At the ML-r2SCAN+rVV10 level, La5Sb3Cl (P63/mcm) shows a Drude plasma energy ħΩ_p of 2.17 eV.
According to ML-r2SCAN+rVV10 with HSE06 band edges, Ia-3 In2O3(100) on P-3m1 La2O3(0001), fit 2 has a valence band offset of In2O3 with respect to La2O3 of -0.60 eV.